monoclinic Cr2GaO8Rb [C2/m], neutral oxygen vacancy, O-rich | ML-r²SCAN | ΔM_net 1.72 μB
orthorhombic Ba3Cu23Nb16 [Cmmm], neutral niobium vacancy, Nb-rich | ML-r²SCAN | ΔM_net 0.00 μB
orthorhombic Al2O5Se2 [Ima2], neutral oxygen vacancy, O-rich | ML-r²SCAN | ΔM_net -0.01 μB
CaMg(SO4)2 [R-3], neutral Mg vacancy, Mg-rich | ML-r²SCAN | ΔM_net 1.98 μB
monoclinic CN2OZn2 [C2/c], neutral carbon vacancy, C-rich | ML-r²SCAN | ΔM_net 1.02 μB
monoclinic Ge2O7Sc2 [C2/m], neutral germanium vacancy, Ge-rich | ML-r²SCAN | ΔM_net 0.00 μB
cubic AcPSe [P2_13], neutral actinium vacancy, Ac-rich | ML-r²SCAN | ΔM_net 1.05 μB
rhombohedral GeSbSe3 [R-3], neutral germanium vacancy, Ge-rich | ML-r2SCAN+rVV10 | ΔM_net -0.01 μB
monoclinic Al3C4Y5 [C2/m], neutral yttrium vacancy, Y-rich | ML-r²SCAN | ΔM_net 0.00 μB
cubic Ca4P4Si [Fm-3m], neutral calcium vacancy, Ca-rich | ML-r2SCAN+rVV10 | ΔM_net 0.11 μB
orthorhombic La3Ni2Pt2Si4 [Immm], neutral lanthanum vacancy, La-rich | ML-r²SCAN | ΔM_net -0.01 μB
tetragonal Cu3Ge2In [P4/mmm], neutral copper vacancy, Cu-rich | ML-r²SCAN | ΔM_net 0.00 μB
rhombohedral Bi4O12Ti3 [R-3], neutral titanium vacancy, Ti-rich | ML-r²SCAN | ΔM_net 1.57 μB
CaLaFeVO6 [Pc], neutral La vacancy, La-rich | ML-r2SCAN+U | ΔM_net 1.15 μB
orthorhombic NiPo [Pnma], neutral polonium vacancy, Po-rich | ML-r²SCAN | ΔM_net 0.00 μB
tetragonal Cl16Tl10Zn3 [I4/m], neutral thallium vacancy, Tl-rich | ML-r2SCAN+rVV10 | ΔM_net 0.94 μB
orthorhombic AlErN2 [Pmc2_1], neutral erbium vacancy, Er-rich | ML-r²SCAN (remark: 4f moments left out) | ΔM_net 2.16 μB
orthorhombic AsRb [P2_12_12_1], neutral arsenic vacancy, As-rich | ML-r²SCAN | ΔM_net 1.03 μB
monoclinic Al2O10Si3Sr [P2_1/m], neutral oxygen vacancy, O-rich | ML-r²SCAN | ΔM_net 0.01 μB
orthorhombic La6PdPt2 [Immm], neutral lanthanum vacancy, La-rich | ML-r²SCAN | ΔM_net -0.01 μB
trigonal Mo2S3Se [P3m1], neutral molybdenum vacancy, Mo-rich | ML-r2SCAN+rVV10 | ΔM_net 0.01 μB
trigonal AgP2S6Y [P-31c], neutral silver vacancy, Ag-rich | ML-r2SCAN+rVV10 | ΔM_net 0.90 μB
cubic Cu2Ti [Fd-3m], neutral copper vacancy, Cu-rich | ML-r²SCAN | ΔM_net -0.05 μB
Sc2GaGe2 [Immm], neutral Sc vacancy, Sc-rich | ML-r²SCAN | ΔM_net 0.00 μB
Sr2TiSiO6 [P21/m], neutral O vacancy, O-rich | ML-r²SCAN | ΔM_net 0.00 μB
Sc2TaO2 [I4/mmm], neutral Sc vacancy, Sc-rich | ML-r²SCAN | ΔM_net 0.00 μB
CaSc2S4 [Pnma], neutral Sc vacancy, Sc-rich | ML-r²SCAN | ΔM_net 0.99 μB
cubic AuNi4S8 [F-43m], neutral gold vacancy, Au-rich | ML-r²SCAN | ΔM_net -0.11 μB
hexagonal Ag2In3Sr [P6/mmm], neutral indium vacancy, In-rich | ML-r²SCAN | ΔM_net 0.00 μB
monoclinic FHfNO3 [P2_1/c], neutral oxygen vacancy, O-rich | ML-r2SCAN+rVV10 | ΔM_net 0.02 μB
tetragonal LaLiSb2 [P4/nmm], neutral lithium vacancy, Li-rich | ML-r2SCAN+rVV10 | ΔM_net 0.01 μB
monoclinic Ga12PdSi7SrZn7 [C2], neutral silicon vacancy, Si-rich | ML-r²SCAN | ΔM_net 0.00 μB